Calculated results with some random noise added

Task: estimate the approximate HSE06 result for Si at a Hf site beside an In_Hf substitution in monoclinic HfO2 (remark: the host may rearrange around In_Hf–Si_Hf(+1); the host may rearrange around In_Hf–Si_Hf(+2)).
Answer: +2/+1 charge-state transition energy above the VBM 0.15 eV